Within ML-r2SCAN+rVV10 with HSE06 band edges, Al3Sc(111) on Sb2O3(100) (valentinite structure) is found to have an n-type Schottky barrier height of 0.91 eV.
In$_{4}$Sn$_{3}$O$_{12}$(01$\bar{1}$) with a TmIn$_{3}$(100) overlayer was studied in ML-r2SCAN+rVV10 with HSE06 band edges (remark: this method failed a lab check; 4f levels left out), where its n-type Schottky barrier height equals -0.72 eV.
LiBr(110) deposited on AlNbO$_{4}$(001) was studied in ML-r2SCAN+rVV10 with HSE06 band edges, where its valence band offset E$_{v}$(film) − E$_{v}$(substrate) equals 1.50 eV.
As on Te's site in Be7AlAsTe7 (Pmm2) was studied in ML-hybrid DFT (HSE06) (remark: further charges may be stable), where its (0/+) charge transition level above the VBM equals 0.01 eV.
Ni(001) in contact with V-terminated V$_{3}$Si(111) was studied in ML-r2SCAN+rVV10 (remark: this method failed a lab check), where its W$_{sep}$ equals 4.74 J/m2.
a-Y–In–Sb–Se (36 at.% Y, 7 at.% In, 3 at.% Sb and 54 at.% Se) was studied in ML-DFT (r2SCAN) (remark: a learned potential made the glass), where its total dielectric constant (electronic + ionic) equals 20.6.
CuZn(110) in contact with Hf-terminated SrHfO$_{3}$(101) was studied in ML-r2SCAN+rVV10 (remark: this method failed a lab check), where its W$_{sep}$ equals 1.16 J/m2.
Within ML-DFT (r2SCAN), CaY$_{2}$GaCoPd$_{2}$ (No. 189) is found to have a shear modulus μ of 25.7 GPa.